Estimated by a model fitted to DFT

[estimated r2SCAN+rVV10] trigonal MgO2H2(0001) deposited on orthorhombic MoO3(100): work of separation W_sep = 0.43 J/m2
[estimated r2SCAN+rVV10] tetragonal Mn3Ga(001) deposited on cubic CsAu(100) (remark: this method failed a lab check: work of separation): work of separation W_sep = 1.17 J/m2
[estimated r2SCAN+rVV10] orthorhombic ZnSiN2(010) deposited on orthorhombic AlInN2(010) [wurtzite (10-10)]: work of separation W_sep = 2.32 J/m2
[estimated r2SCAN+rVV10] Pm-3m ThRh3(100) on P-421m BaTe3(001) (remark: this method failed a lab check: work of separation): work of separation W_sep = 2.76 J/m2
[estimated r2SCAN+rVV10] Cmc21 Cs2S3(110) on F-43m GaAs(111)A: work of separation W_sep = 0.49 J/m2
[estimated r2SCAN+rVV10] cubic HoHg(111) deposited on monoclinic NbAs2(20-1): work of separation W_sep = 2.56 J/m2
[estimated r2SCAN+rVV10] hexagonal Ta5N6(10-10) deposited on hexagonal Ti(10-11): work of separation W_sep = 5.53 J/m2
[estimated r2SCAN+rVV10] Fm-3m Co2MnAl(110) on I-42d CuGaS2(101) (remark: this method failed a lab check: work of separation): work of separation W_sep = 1.81 J/m2
[estimated r2SCAN+rVV10] Im-3m Mo(100) on R-3 Ba2BiSbO6(01-12) (remark: this method failed a lab check: work of separation): work of separation W_sep = 1.14 J/m2
[estimated r2SCAN+rVV10] cubic V(100) deposited on orthorhombic Cu2ZnSiS4(010) (remark: this method failed a lab check: work of separation): work of separation W_sep = 2.32 J/m2
[estimated r2SCAN+rVV10] W(110)/K-terminated cubic perovskite-type KMgF3(001) interface (remark: this method failed a lab check: a work of adhesion's change between two substrates): work of separation W_sep = 0.31 J/m2
[estimated r2SCAN+rVV10] P-6m2 NbN(10-11) on Fm-3m AgBr(110) (remark: this method failed a lab check: work of separation): work of separation W_sep = 2.28 J/m2